Estimates from a network trained on simulations for possibly hypothetical materials (not first-principles results).

an ML model of the study of a defect (r2SCAN, against HSE06's band edges) run on Tc2ReHf2PoO12 (space group No. 65), C at an interstitial site (remark: further charges may be stable) finished: defect formation energy at mid-gap under the most favorable growth conditions = 3.80 eV
ML-HSE run on Tl2GeS3 (space group R-3) finished: high-frequency dielectric constant ε∞ = 6.55
ML-r²SCAN run on F dissolved in Ti at 650 K finished: free energy change per solute atom on segregation from the bulk to grain boundaries = -0.17 eV
ML-r2SCAN+rVV10 with HSE06 band edges run on BiOI(001) [P4/nmm]/Cu3TaS4(110) [P-43m] junction finished: band offset VBM(BiOI) − VBM(Cu3TaS4) = -1.77 eV
ML-HSE run on Li5W3O12H (space group No. 2) finished: estimated E_gap = 6.29 eV
ML-r²SCAN run on Mg3SrB8C8(40-1) slab (space group No. 12) finished: surface energy per unit area = 1.52 J/m²
ML-r²SCAN run on Cr3W3B4 (space group No. 42) finished: bulk modulus B = 307 GPa
ML-r²SCAN run on non-crystalline CaO-B2O3 (molar ratio 69.3:30.7) (remark: a learned potential made the glass) finished: low-frequency dielectric constant = 9.6